Surrogate-model predictions

estimated HSE06 run on wurtzite AlN (space group P63mc), Sb_Al-Te_N complex (remark: shallow levels aren't counted) finished: +3/+1 ionization level above the VBM = 2.76 eV
ML-estimated HSE06 run on β-Ga2O3, silicon in place of one gallium atom beside substitutional manganese on the gallium sublattice (remark: shallow levels aren't counted) finished: ε(+3/+2) above the valence band maximum = 0.27 eV
surrogate HSE06 run on baddeleyite (ZrO2), Ta on the Zr sublattice directly beside substitutional Re on the Zr site (remark: shallow levels aren't counted) finished: -1/-2 ionization level above the VBM = 4.88 eV
ML-estimated HSE06 run on wurtzite GaN, Mn replacing a Ga atom beside Mn at a Ga site (remark: shallow levels aren't counted) finished: transition level above valence band (0/-1) = 1.69 eV
surrogate HSE06 run on cubic diamond (C), complex of Si in place of one C atom and interstitial Mn (remark: shallow levels aren't counted) finished: ε(0/-1) − E_V = 4.76 eV
ML-HSE06 run on h-BN (space group P63/mmc), Be atom occupying a B site next to Na replacing a B atom (remark: shallow levels aren't counted) finished: (+1/0) level measured from the valence band maximum = 0.3 eV
surrogate HSE06 run on zircon-type HfSiO4, Ba in place of one Si atom paired with a N atom at an interstitial site (remark: shallow levels aren't counted) finished: ε(-2/-3) referenced to the valence band edge = 4.35 eV
ML-predicted hybrid DFT (HSE06) run on alpha-quartz silicon dioxide, F interstitial paired with a vanadium interstitial (remark: shallow levels aren't counted) finished: (2-/-) defect level above the top of the valence band = 7.61 eV
ML-HSE06 run on monoclinic hafnium oxide, complex of a vanadium interstitial defect and an As-for-Hf substitution (remark: shallow levels aren't counted) finished: (-4/-3) defect level above the top of the valence band = 5.43 eV
ML-predicted HSE06 run on α-Al2O3, nearest-neighbor pair of tungsten in place of one aluminum atom and a Li_Al substitution (remark: shallow levels aren't counted) finished: energy of the -2/-3 transition above the valence band top = 7.5 eV
ML-estimated HSE06 run on anatase TiO2 (space group I41/amd), substitutional N on the O sublattice beside a Fe atom occupying a Ti site (remark: shallow levels aren't counted) finished: E(+4/+1) − E_VBM = 2.25 eV
ML-estimated HSE06 run on HfZrO4 (space group Pc), calcium in place of one zirconium atom next to a zirconium atom at an interstitial site, an ordered alloy (remark: shallow levels aren't counted) finished: 0/-1 charge-state transition energy above the VBM = 4.65 eV
ML-estimated HSE06 run on zinc-blende GaAs (space group F-43m), complex of Ge replacing a Ga atom and a Fe atom at an interstitial site (remark: shallow levels aren't counted) finished: transition level above valence band (+2/+1) = 0.38 eV
estimated HSE06 run on 2H-MoS2 (space group P63/mmc), Mg_Mo substitutional defect in the first coordination shell of one Na atom in an interstitial position (remark: shallow levels aren't counted) finished: 0/-1 ionization level above the VBM = 0.15 eV
ML-HSE06 run on silicon, Ge_Si-Mn_i complex (remark: shallow levels aren't counted) finished: thermodynamic charge transition level (+1/0) from the valence band = 1 eV
ML-estimated HSE06 run on germanium, As_Ge-Au_Ge complex (remark: shallow levels aren't counted) finished: 0/-1 charge-state transition energy above the VBM = 0.44 eV
ML-predicted HSE06 run on 2H-WSe2 (space group P63/mmc), C on W's site next to a vacancy of W (remark: shallow levels aren't counted) finished: -1/-2 ionization level above the VBM = 0.82 eV
ML-estimated HSE06 run on 4H-SiC (space group P63mc), complex of B on the Si site and a N_i interstitial (remark: shallow levels aren't counted) finished: transition level above valence band (0/-1) = 2.06 eV
ML-HSE06 run on alpha-CaF2, magnesium in place of one calcium atom paired with rhenium on the calcium site (remark: shallow levels aren't counted) finished: 0/-1 ionization level above the VBM = 7.99 eV
ML-HSE06 run on hexagonal La2O3, complex of In replacing a La atom and an O_i interstitial (remark: shallow levels aren't counted) finished: ε(+2/0) referenced to the valence band edge = 0.91 eV
ML-predicted HSE06 run on β-Si3N4, 1NN complex of one Y atom in place of a host Si atom with the O interstitial (remark: shallow levels aren't counted) finished: thermodynamic charge transition level (-1/-2) from the valence band = 3.33 eV
ML-estimated HSE06 run on rhombohedral LaAlO3, Na_La-Y_Al complex (remark: shallow levels aren't counted) finished: 0/-1 level, VBM-referenced = 0.66 eV
ML-predicted HSE06 run on cubic Y2O3 (space group Ia-3), O replacing an Y atom paired with a Ni_i interstitial (remark: shallow levels aren't counted) finished: +2/+1 ionization level above the VBM = 1.9 eV
ML-predicted HSE06 run on GaSb-I, first-neighbour pair formed by a vacant Ga site and one Cl atom in an interstitial position (remark: shallow levels aren't counted) finished: transition level above valence band (-1/-2) = 0.44 eV